Rough figures, taken from calculations and perturbed at random.

[approximate DFT-HSE06] The transition level above valence band (+1/0) for B on Si's site next to O on N's site in Si2N2O (Cmc21) is about -0.20 eV.
System: interstitial oxygen adjacent to germanium replacing silicon in β-Si3N4 (remark: the host may rearrange around Ge_Si–O_i(-2)); functional: approximate PBE0; transition level above valence band (0/-2): 3.10 eV.
What does approximate DFT-r2SCAN give for the transition level above valence band (0/-1) of C on O's site next to Ga on Si's site in alpha-quartz SiO2 (P3221) (remark: C_O–Ga_Si can rearrange into a lower defect)? about 3.46 eV.
As for a silicon-site vacancy adjacent to tin replacing germanium in zinc-blende SiGe (modeled as an ordered alloy), the transition level above valence band (0/-1) with approximate DFT-HSE06 comes out at 0.3 eV.
For an oxygen-site vacancy adjacent to niobium replacing hafnium in baddeleyite-type HfO2, approximate DFT-HSE06 gives the transition level above valence band (-2/-3) as about 5.74 eV.
The approximate DFT-r2SCAN functional places the transition level above valence band (0/-1) for strontium replacing hafnium adjacent to scandium replacing hafnium in baddeleyite-type HfO2 (remark: the host may rearrange around Sc_Hf–Sr_Hf(0); the host may rearrange around Sc_Hf–Sr_Hf(-1)) at about -0.01 eV.
The short answer is that the approximate DFT-r2SCAN transition level above valence band (+1/-1) for yttrium replacing aluminum adjacent to silicon replacing aluminum in corundum (Al2O3) is 6.62 eV.
